Rough figures, taken from calculations and perturbed at random

Crystal  Symmetry  Case  Theory  Remark  Result
rock-salt MgO  -  vacancy-assisted diffusion of substitutional S on O sites, q=+2  approximate DFT-HSE06  -  migration barrier (in all three dimensions) 2.49 eV
sphalerite ZnTe  -  Zn vacancy defect  approximate DFT-HSE06  -  transition level above valence band (0/-1) 0.66 eV
fluorite-type CoSi₂  -  vacancy-assisted diffusion of substitutional Cu on Co sites  approximate DFT-r2SCAN  -  migration barrier (in all three dimensions) 2.7 eV
HfO₂  Pca2₁, no. 29  Si replacing Hf adjacent to Sc replacing Hf  approximate DFT-HSE06  the host may rearrange around Sc_Hf–Si_Hf(+1)  binding energy (positive if they attract) (Sc_Hf(0) + Si_Hf(+1) → Sc_Hf–Si_Hf(+1)) 0.61 eV
beta-Ga₂O₃  C2/m, no. 12  Mg replacing Ga adjacent to Fe replacing Ga  approximate DFT-HSE06  -  binding energy (positive if they attract) (Fermi level at the conduction band's bottom) 0.13 eV
4H-SiC  -  C vacancy defect adjacent to Al replacing Si  approximate DFT-HSE06  -  transition level above valence band (-1/-2) 2.86 eV
HfZrO₄  Pc, no. 7  Si replacing Hf adjacent to C replacing O, an ordered alloy  approximate DFT-HSE06  -  transition level above valence band (+2/+1) 3.62 eV
wurtzite AlN  P6₃mc, no. 186  interstitial N adjacent to O replacing N  approximate DFT-HSE06  O_N–N_i(+2) is lower with its parts further apart; the host may rearrange around O_N–N_i(+2); the host may rearrange around O_N–N_i(+1)  transition level above valence band (+2/+1) 0.91 eV
hexagonal La2O3  P-3m1  O vacancy  approximate DFT-HSE06  -  transition level above valence band (+2/+1) 3.31 eV
alpha-Al2O3  R-3c  Ca on Al's site next to Hf on Al's site  approximate DFT-HSE06  -  transition level above valence band (+2/+1) -0.3 eV
fluorite CaF₂  -  H interstitial adjacent to a Ca vacancy defect  approximate DFT-HSE06  the host may rearrange around v_Ca(0)  binding energy (positive if they attract) (between neutral defects) 6.12 eV
monoclinic ZrO2  P21/c  Al on Zr's site next to Sr on Zr's site  approximate DFT-HSE06  -  binding energy (positive if they attract) (Fermi level at mid-gap) 0.15 eV
InGaZnO₄  P2/m, no. 10  In vacancy defect adjacent to Al replacing Ga, an ordered alloy  approximate DFT-HSE06  Al_Ga–v_In(-2) can rearrange into a lower defect; Al_Ga–v_In can rearrange into a lower defect  binding energy (positive if they attract) (Al_Ga(0) + v_In(-2) → Al_Ga–v_In(-2)) 0.09 eV
rhombohedral LaAlO₃  -  Ni diffusing interstitially, q=+2  approximate DFT-r2SCAN  At the highest saddle the closed shell isn't the lowest electronic state; If the spin changes on the way, to 2 unpaired electrons, the barrier in r2SCAN could be as low as 2.36 eV; If the spin changes on the way, to 2 unpaired electrons, the barrier in HSE06 could be as low as 2.08 eV  migration barrier (along [1 2 -1]) 2.96 eV
rutile GeO2  P42/mnm  As on Ge's site next to Si on Ge's site  approximate DFT-HSE06  -  binding energy (positive if they attract) (As_Ge(-1) + Si_Ge(0) → As_Ge–Si_Ge(-1)) 0.03 eV
WC-type TaN  -  vacancy-assisted diffusion of substitutional Zn on Ta sites  approximate DFT-r2SCAN  -  migration barrier (within the (0 0 1) plane) 2.83 eV
wurtzite GaN  P63mc  As on N's site next to Sc on Ga's site  approximate DFT-HSE06  -  binding energy (positive if they attract) (As_N(+1) + Sc_Ga(0) + h⁺ → As_N–Sc_Ga(+2)) -0.14 eV
Ge  Fd-3m  Ga migration by the vacancy mechanism, diamond-cubic, on Ge's site, paired with a vacancy of Ge, charge -2, unpaired electrons: 1  approximate DFT-r2SCAN  The final single points moved r2SCAN's barrier by -0.14 eV, so it depends on the k-points, or on which electronic state a run finds; At the lowest form or the saddle a carrier is only weakly bound, and spreads over much of the supercell; The program warned of excitonic_instability at the lowest form or on the highest hop, so an electronic state may not be the lowest  migration barrier (in all three dimensions) 0.4 eV
low quartz (SiO₂)  -  interstitial O adjacent to Zr replacing Si  approximate DFT-HSE06  -  transition level below conduction band (+1/0) 6.04 eV
rhombohedral YOF  -  S diffusing interstitially, q=+2  approximate DFT-r2SCAN  In r2SCAN a form with the displaced host atom further from the guest, or the host further rearranged, lies up to 0.6 eV below the lowest compact form; In r2SCAN the search met a form with two or more host atoms on other elements' sites, 2.3 eV under the path's top  migration barrier (within the (0 0 1) plane) 1.38 eV
zinc-blende GaAs  F-43m  C on As's site next to Ga on As's site  approximate DFT-HSE06  -  transition level above valence band (0/-1) 0.39 eV
zinc-blende InP  -  Pt diffusing interstitially, q=+1, unpaired electrons: 1  approximate DFT-r2SCAN  -  migration barrier (in all three dimensions) 0.57 eV
B4 ZnO  -  S replacing O adjacent to Cu replacing Zn  approximate DFT-HSE06  Cu_Zn–S_O(+4) may not be converged; Cu_Zn–S_O can rearrange into a lower defect  transition level above valence band (+4/+2) 0.31 eV
diamond-cubic C  -  F diffusing interstitially, q=+1  approximate DFT-r2SCAN  The program warned of excitonic_instability at the lowest form or on the highest hop, so an electronic state may not be the lowest; At the highest saddle the closed shell isn't the lowest electronic state; If the spin changes on the way, to 2 unpaired electrons, the barrier in HSE06 could be as low as 4.49 eV  migration barrier (in all three dimensions) 4.31 eV